Predictions of a model fitted to DFT for materials that may not exist (not first-principles results).

an ML model of the study of adsorption in HSE06 (starting from r2SCAN's structures) gives CoN3Sn2(1 0 2) (Cmc21, No. 36) a ΔE_ads(CH3) at the HSE06 level of -0.1 eV.
ML-RPBE gives Ce3In(2 1 1) (Pm-3m, No. 221) a N adsorption energy (RPBE) of -2.6 eV.